Estimates for ideal, clean interfaces

cubic calcium(100) with a hexagonal cadmium(101̄1) overlayer; ML-r2SCAN+rVV10; work of separation 1.62 J m-2
rock-salt terbium monotelluride (100) with a hexagonal niobium nitride (101̄2) overlayer; ML-r2SCAN+rVV10; work of separation 2.46 J m-2
rhodium(111) in contact with diniobium carbide (011̄1); ML-r2SCAN+rVV10 (remark: this method has passed no lab check, and failed one on pairs that react); work of separation 4.81 J m-2
cubic lead sulfide (111) with a trigonal Sb₂Te(0001) overlayer; ML-r2SCAN+rVV10 (remark: this method failed a lab check: work of separation); work of separation 0.33 J m-2